Machine-learning estimates, not calculations

Calculations on Sc on Hf's site next to Si on Hf's site in monoclinic HfO2 in P21/c with surrogate DFT-HSE06 yield an E_bind for Sc_Hf (q = +1) + Si_Hf (q = +1) -> (Sc_Hf–Si_Hf) (q = +2) (positive means attraction) of 0.48 eV. With ML-DFT-HSE06, we obtain for a zirconium–titanium defect pair (Zr_Al–Ti_Al) in theta-Al₂O₃ (remark: shallow levels aren't counted) a (−1/−2) level relative to the valence band maximum of 6.4 eV.